A fitted model's guesses for possibly hypothetical materials:

According to ML-r2SCAN, a dilute Zn solute in chromium metal in Im3̄m, cubic has a solution energy relative to the elemental solute of 0.48 eV.

At the ML-HSE06 level, In₄HgAs₄Se in R3m, rhombohedral shows an estimated energy band gap of 0.27 eV.

According to ML-r2SCAN, Rh₄La₂P₃ in I4̄m2, tetragonal has an E_f of -1.24 eV atom⁻¹.

According to ML-r2SCAN, a-SiO₂/(V,B)Ox/a-HfO₂ (V:B = 75:25 in the interlayer) (remark: a learned potential made the glass; this method failed a lab check; the HfO2 is largely crystalline) has a ΔVT of -0.206 V.

According to an ML model of a dielectric-dependent hybrid with spin–orbit coupling, the junction between Sr₀.₅Pb₀.₅Zr₀.₅Sn₀.₅O₃ and Y₀.₅Bi₀.₅Al₀.₂₅Lu₀.₇₅O₃ (substrate: PbHf₀.₂₅Ti₀.₇₅O₃(001)) (remark: this method failed a lab check) has a ΔEv (Sr₀.₅Pb₀.₅Zr₀.₅Sn₀.₅O₃ relative to Y₀.₅Bi₀.₅Al₀.₂₅Lu₀.₇₅O₃) of -0.54 eV.

According to ML-r2SCAN+rVV10, Zn(101̄0)/ML TiS₃ has a rigid work of separation of 0.45 J m-2.

According to ML-HSE06, Ba2ScInF10 in P212121 has a high-frequency dielectric constant ε∞ of 2.34.

According to ML-PBEsol, HfNi2Bi2S7 in P4/mnc has a shear modulus of 27.8 GPa.

According to ML-r2SCAN+rVV10, AgLiAl2Te4 in I-4 has a mh of 0.82 mₑ.

At the ML-r2SCAN level, Bi₈Ga₁₂CaO₃₁ in Pbam, orthorhombic shows a mean linear CTE at 300 K of 6.5 10⁻⁶/K.

At the ML-HSE06 level, PmLiF₄ in P2₁/c, monoclinic (remark: 4f levels left out) shows an estimated energy band gap of 9.59 eV.

At the ML-HSE06 level, double perovskite NbCoSr₂O₆(111) surface in Fm3̄m, cubic (from the bulk band edges) shows a VBM depth below vacuum of 5.81 eV.

According to ML-r2SCAN, V₂Zr₂C₃(001) surface in C2/m, monoclinic has a DFT-r2SCAN adsorption energy of atomic hydrogen of -1.42 eV.

According to ML-HSE06, PdLi₂Br₆ in R3̄, rhombohedral has an estimated energy band gap of 1.93 eV.

According to ML-r2SCAN, Ti₅Ge₆(131) surface in Cmmm, orthorhombic has an E_vac − EF of 4.40 eV.

According to ML-r2SCAN, Be₄BN₂(011̄2) surface in R3̄m, rhombohedral has a specific surface energy of 1.18 J m-2.